## CdCaCl4 (#123), (102) face
ML-r2SCAN+rVV10 results
E_surf: 0.31 J/m2

## Pt2Zn2Pr (#139), (110) face
ML-r2SCAN+rVV10 results
E_surf: 1.42 J/m2

## LiAlPO4F (#2), (302) face
ML-r2SCAN meta-GGA results
E_surf: 0.90 J/m2

## Na2La2Sn2As2Ir (F-43m), (111) surface
ML-r2SCAN meta-GGA results
E_surf: 0.55 J/m2

## MgSbRe (#33), (100) face
ML-r2SCAN+rVV10 results
E_surf: 1.01 J/m2

## Mg2Na3KSe3S (#2), (100) face
ML-r2SCAN+rVV10 results
E_surf: 0.44 J/m2

## YGeS3 (P21/c), (10-1) surface
ML-r2SCAN+rVV10 results
E_surf: 0.60 J/m2

## In3AsSe3 (#160), (02-21) face
ML-r2SCAN+rVV10 results
E_surf: 0.57 J/m2

## LuRb2CsS3 (#12), (001) face
ML-r2SCAN meta-GGA results
E_surf: 0.20 J/m2

## AlIrMg (#189), (21-30) face
ML-r2SCAN meta-GGA results
E_surf: 1.46 J/m2

## Tl4SmSi27 (#123), (112) face
ML-r2SCAN meta-GGA results
E_surf: 0.90 J/m2

## TiBa2SiP4 (#15), (510) face
ML-r2SCAN meta-GGA results
E_surf: 0.63 J/m2

## Zr12N13 (R-3), (10-11) surface
ML-r2SCAN meta-GGA results
E_surf: 2.01 J/m2

## Ga2Zn5Al2Mg6 (#115), (100) face
ML-r2SCAN meta-GGA results
E_surf: 0.87 J/m2

## Cu2ZrScAs3 (#11), (102) face
ML-r2SCAN meta-GGA results
E_surf: 0.68 J/m2

## V5Ge3C (#193), (11-20) face
ML-r2SCAN meta-GGA results
E_surf: 2.08 J/m2

## NaSnP (P63mc), (0001) surface
ML-r2SCAN meta-GGA results
E_surf: 0.49 J/m2

## TiFe (Pm-3m), (110) surface
ML-r2SCAN meta-GGA results
E_surf: 2.90 J/m2

## SnCd7Mg8O16 (#12), (010) face
ML-r2SCAN meta-GGA results
E_surf: 0.73 J/m2

## Al4CoGd (#63), (150) face
ML-r2SCAN meta-GGA results
E_surf: 1.55 J/m2

## InZn16Ta2 (#160), (01-12) face
ML-r2SCAN meta-GGA results
E_surf: 1.23 J/m2

## Ce3Na3Rb2S8 (#166), (0001) face
ML-r2SCAN+rVV10 results
E_surf: 0.41 J/m2

## Al3Sr9O2 (#164), (10-11) face
ML-r2SCAN+rVV10 results
E_surf: 0.66 J/m2

## BeBaSi2As4 (#82), (100) face
ML-r2SCAN meta-GGA results
E_surf: 0.54 J/m2